Estimates, from a fitted model

For each compound: ML-estimated fundamental gap [electronvolts]; ML-estimated static dielectric constant; ML-estimated enthalpy of formation ΔH_f [eV per atom]; ML-estimated Debye temperature [K]; ML-estimated point of fusion [kelvins]
SnHf2P4 (Fd-3m), 0.44 26 -0.83 307 1682
ZnAlLa3Se7, 2.38 15 -1.80 234 1508
Ru0.7Sb0.3O1.97, 0.71 17 -1.22 545 1637
Fe3Ta7N19 (P6_3/m), 1.18 27 -0.64 450 1863
MoBi2Ta2Sr5O15, 2.31 59 -2.73 358 1846
Na2SrSiS4, 4.33 10 -1.56 298 1353
AlCs5Se4, 3.01 7.9 -1.40 116 1037
CdBa2TeS6 (I4/m), 2.16 13 -1.16 227 1143